LaNbPt2Sn2 in #31, (2 1 0) surface plane, from the bulk band edges by ML-HSE06 -> ionization potential 4.25 eV
Cu3VSe4 (copper vanadium selenide) in #215, N-on-Se substitution, under the most favorable growth conditions for the defect by ML-r²SCAN with HSE06 band edges (remark: further charges may be stable) -> formation energy with Fermi level in mid gap 2.00 eV